Calculated results with some random noise added

- fcc Al, vacancy-assisted diffusion of substitutional Zr on Al sites: approximate DFT (r2SCAN) migration barrier in all three dimensions 1.22 eV
- wurtzite GaN, vacancy-assisted diffusion of substitutional Sc on Ga sites, q = -3: approximate hybrid DFT (HSE06) energy barrier for migration within the (0 0 1) plane 2.06 eV